Estimated by a model fitted to DFT

CaMg2As2(0001) with a NbP(103) overlayer; ML-predicted r2SCAN+rVV10 (remark: this method failed a lab check: work of separation); work of separation (WoS): 1.18 J/m²
P4/mbm V3B2(110) on Pm-3m NiAl(110); ML-predicted r2SCAN+rVV10; work of separation (WoS): 5.15 J/m²
Fm-3m ZrN(100) on R-3m RbLaO2(0001); ML-predicted r2SCAN+rVV10 (remark: this method failed a lab check: work of separation); work of separation (WoS): 0.26 J/m²
Au(001)/polar orthorhombic hafnia-structured ZrO2(100) interface; ML-predicted r2SCAN+rVV10 (remark: this method failed a lab check: a work of adhesion's change between two substrates); interfacial cleavage energy: 0.7 J/m²
P4/mmm FeNi(001) on P63/mmc Co(10-10); ML-predicted r2SCAN+rVV10; work of separation (WoS): 5.74 J/m²
Ta3N5(110) with an InVO4(011) overlayer; ML-predicted r2SCAN+rVV10; work of separation (WoS): 1.46 J/m²
BaBr2(100) with a β-W(100) overlayer; ML-predicted r2SCAN+rVV10 (remark: this method failed a lab check: work of separation); work of separation (WoS): 0.91 J/m²
Pnnm CrB4(001) on I4/mmm In(110); ML-predicted r2SCAN+rVV10; work of separation (WoS): 2 J/m²
MgO(100) with a Ni3Si(110) overlayer; ML-predicted r2SCAN+rVV10 (remark: this method failed a lab check: work of separation); work of separation (WoS): 1.57 J/m²
RbLaS2(0001) with a hexagonal CdSe(0001)A overlayer; ML-predicted r2SCAN+rVV10; work of separation (WoS): 0.21 J/m²
GaF3(0001) with a HoRh(110) overlayer; ML-predicted r2SCAN+rVV10 (remark: this method failed a lab check: work of separation); work of separation (WoS): 2.82 J/m²
KI(110) with a Fe3Al2Si4(010) overlayer; ML-predicted r2SCAN+rVV10 (remark: this method failed a lab check: work of separation); work of separation (WoS): 0.47 J/m²